Estimates from a network trained on simulations

With ML-r²SCAN+rVV10, we obtain for a Fm-3m ThN(111)/Fm-3m TaN(100) junction (remark: this method failed a lab check) an ideal work of separation of 2.88 J/m².

Calculations on a Pa-3 CoS2(100)/I4_1md NbP(001) junction with ML-r²SCAN+rVV10 (remark: this method failed a lab check) yield an ideal work of separation of 3.31 J/m².

Calculations on an I4/mmm TiAl3(112)/P6_3mc CdSe(10-10) junction with ML-r²SCAN+rVV10 (remark: this method failed a lab check) yield an ideal work of separation of 1.11 J/m².

Calculations on a Fm-3m Ag(110)/Pnma CaZrO3(001) junction, fit 2 with ML-r²SCAN+rVV10 (remark: this method failed a lab check) yield an ideal work of separation of 0.91 J/m².

Calculations on a P6/mmm YGa2(0001)/Fm-3m Cu(100) junction with ML-r²SCAN+rVV10 (remark: this method failed a lab check) yield an ideal work of separation of 2.96 J/m².

With ML-r²SCAN+rVV10, we obtain for a Fm-3m Co2MnSn(110)/P-3m1 CaCd2As2(0001) junction (remark: this method failed a lab check) an ideal work of separation of 1.55 J/m².

Calculations on a Fm-3m Co2MnSi(110)/P4_2/mnm GeO2(100) junction with ML-r²SCAN+rVV10 (remark: this method failed a lab check) yield an ideal work of separation of 1.55 J/m².

With ML-r²SCAN+rVV10, we obtain for a Pm-3n Nb3Au(110)/P2_1/c TaON(100) junction (remark: this method failed a lab check) an ideal work of separation of 3.11 J/m².